1. BiCrYO5 (C2/c): ML-hybrid DFT (HSE06) predicted smallest direct gap 1.93 eV
2. KLuMg$_{6}$S$_{8}$ (P$\bar{3}$m1, No. 164): ML-DFT (r2SCAN) predicted smallest direct gap 3.49 eV
3. CaH$_{2}$ (P$\bar{6}$2m, No. 189): ML-DFT (r2SCAN) predicted smallest direct gap 3.80 eV
4. Hg$_{3}$Mg$_{8}$ReTe$_{12}$ (P1, No. 1): ML-r2SCAN+rVV10 predicted smallest direct gap 0.89 eV
5. Ca$_{3}$Mn$_{2}$O$_{12}$V$_{3}$ (Ia$\bar{3}$d, No. 230): ML-hybrid DFT (HSE06) predicted smallest direct gap 1.48 eV
6. CoIr$_{2}$MgSb$_{3}$TaV (Cm, No. 8): ML-GW (G0W0 from r2SCAN) predicted smallest direct gap 1.03 eV
7. GeLaN$_{5}$Zr$_{2}$ (I4/mcm, No. 140): ML-hybrid DFT (HSE06) predicted smallest direct gap 1.80 eV
8. AcKP$_{2}$S$_{6}$ (P$\bar{1}$, No. 2): ML-hybrid DFT (HSE06) predicted smallest direct gap 3.93 eV
9. ZrH15C13N2O8 (P-1): ML-hybrid DFT (HSE06) predicted smallest direct gap 3.90 eV
10. Bi$_{6}$MoO$_{18}$Si$_{3}$ (P1, No. 1): ML-DFT (r2SCAN) predicted smallest direct gap 2.87 eV
11. F$_{6}$Mg$_{2}$Zn (P$\bar{3}$1m, No. 162): ML-r2SCAN+U+rVV10 predicted smallest direct gap 6.69 eV
12. Ba7Sn12O36(O2)2 (P-1): ML-hybrid DFT (HSE06) predicted smallest direct gap 3.64 eV
13. Na7O2BrCl2 (I4122): ML-hybrid DFT (HSE06) predicted smallest direct gap 3.49 eV
14. H$_{7}$N$_{3}$O$_{3}$Si$_{2}$ (P$\bar{1}$, No. 2): ML-hybrid DFT (HSE06) predicted smallest direct gap 6.71 eV
15. Eu$_{2}$Li$_{2}$Se$_{6}$TmY (C2/m, No. 12): ML-hybrid DFT (HSE06) (remark: 4f levels left out) predicted smallest direct gap 1.47 eV
16. Ba$_{2}$CuF$_{14}$V$_{2}$Zn (C2/c, No. 15): ML-hybrid DFT (HSE06) predicted smallest direct gap 3.01 eV
17. Mg$_{2}$S$_{5}$Sc$_{2}$ (C222$_{1}$, No. 20): ML-r2SCAN+rVV10 predicted smallest direct gap 1.97 eV
18. GeO$_{10}$Ra$_{2}$Si$_{3}$ (P2$_{1}$, No. 4): ML-hybrid DFT (HSE06) predicted smallest direct gap 5.92 eV
19. Cs2RbK3Br6 (C2/m): ML-r2SCAN+rVV10 predicted smallest direct gap 4.95 eV
20. Bi$_{2}$Ge$_{3}$S$_{3}$Te$_{3}$ (Cmmm, No. 65): ML-r2SCAN+rVV10 predicted smallest direct gap 0.39 eV
21. Ba$_{3}$In$_{6}$Mg$_{2}$N$_{12}$Na$_{2}$Sr$_{3}$ (R$\bar{3}$m, No. 166): ML-hybrid DFT (HSE06) predicted smallest direct gap 1.38 eV
22. Zn3In2Se6 (R-3m): ML-hybrid DFT (HSE06) predicted smallest direct gap 0.79 eV
23. B$_{2}$O$_{4}$Pd (I$\bar{4}$2d, No. 122): ML-GW (G0W0 from r2SCAN) predicted smallest direct gap 3.53 eV
24. H$_{14}$N$_{14}$Sn (P$\bar{1}$, No. 2): ML-r2SCAN+rVV10 predicted smallest direct gap 3.72 eV